Machine-learning estimates, not calculations

| formula | theory | remark | interface separation energy [J m⁻²] |
|---|---|---|---|
| Nb3Sn(111) deposited on PrCd(100) | ML-predicted r²SCAN+rVV10 | - | 2.72 |
| AuSn4(001) deposited on tetragonal YSi2(103) | ML-predicted r²SCAN+rVV10 | - | 1.05 |
| ThSe(100) deposited on ZrMo2(100) | ML-predicted r²SCAN+rVV10 | - | 2.42 |
| β-W(100) deposited on In(001) | ML-predicted r²SCAN+rVV10 | - | 2.98 |
| Ba3TiS5(001) deposited on SrCuAs(10-10) | ML-predicted r²SCAN+rVV10 | - | 0.89 |
| HoMg(100) deposited on YAlO3(110) | ML-predicted r²SCAN+rVV10 | this method failed a lab check: work of separation | 1.98 |
| RbO(001) deposited on tetragonal PbTiO3(100) | ML-predicted r²SCAN+rVV10 | - | 0.46 |
| F-43m CdTe(100) on Fm-3m SrTe(100) | ML-predicted r²SCAN+rVV10 | - | 0.6 |
| MoSi2(101) deposited on Na(100) | ML-predicted r²SCAN+rVV10 | - | 1.52 |
| Au(110) deposited on BaCl2(001) | ML-predicted r²SCAN+rVV10 | this method failed a lab check: work of separation | 0.56 |
| CuAl(001) deposited on Ti3AlN(110) | ML-predicted r²SCAN+rVV10 | - | 3.93 |
| InI(010) deposited on RbAlF4(100) | ML-predicted r²SCAN+rVV10 | - | 0.24 |